Surrogate-model predictions for real and hypothetical materials:

When the (10-1) surface of YTiIrO6 [C2/c] is calculated with ML-DFT (r2SCAN), the VBM depth below vacuum is 5.80 eV.
When the (110) surface plane of Na₈Al₈N₅O₁₅ [Cmm2] is calculated with ML-DFT (r2SCAN), the VBM depth below vacuum is 3.70 eV.
We ran ML-DFT (r2SCAN) on the (100) surface plane of KB₄C₂N₃ [Cmcm] and found that its VBM depth below vacuum is 1.49 eV.
We ran ML-r2SCAN+rVV10 on the (100) surface plane of CdZnInOF₅ [P2₁/c] and found that its VBM depth below vacuum is 7.69 eV.
We ran ML-r2SCAN+rVV10 on the (110) surface plane of SrGe₆N₈ [Imm2] and found that its VBM depth below vacuum is 4.94 eV.
We ran ML-DFT (r2SCAN) on the (010) surface of PbBeSiO4 [Cm] and found that its VBM depth below vacuum is 6.58 eV.
When the (201) surface plane of Li₄Ca₃Ge₂As₆ [C2/m] is calculated with ML-DFT (r2SCAN), the VBM depth below vacuum is 3.68 eV.
We ran ML-r2SCAN+rVV10 on the (103) surface plane of PbMnS₂ [I4/mmm] and found that its VBM depth below vacuum is 4.58 eV.
When the (011) surface plane of K₂LiVO₄ [P2₁2₁2₁] is calculated with ML-DFT (r2SCAN), the VBM depth below vacuum is 4.98 eV.
When the (201̄) surface plane of Cs₂BeI₄ [P2₁/m] is calculated with ML-r2SCAN+rVV10, the VBM depth below vacuum is 5.57 eV.
When the (211) surface of Ca2TiCO6 [Fm-3m] is calculated with ML-DFT (r2SCAN), the VBM depth below vacuum is 6.35 eV.
We ran ML-DFT (r2SCAN) on the (100) surface of P2Se5 [Fdd2] and found that its VBM depth below vacuum is 5.88 eV.
We ran ML-DFT (r2SCAN) on the (112̄0) surface plane of Mo₂SeS₃ [P3m1] and found that its VBM depth below vacuum is 5.06 eV.
When the (112̄0) surface plane of RbNbOS [P6₃mc] is calculated with ML-r2SCAN+rVV10, the VBM depth below vacuum is 2.36 eV.
We ran ML-DFT (r2SCAN) on the (110) surface plane of Cs₂NaScF₆ [Fm3̄m] and found that its VBM depth below vacuum is 8.07 eV.
When the (100) surface plane of KLaGeSe₄ [P2₁] is calculated with ML-r2SCAN+rVV10, the VBM depth below vacuum is 4.94 eV.